amorphous Ga22.1Sn7.5W4.3Zr1.8O64.4; ML-r2SCAN+rVV10 (remark: a learned potential made the glass); mass density: 5.80 g cm⁻³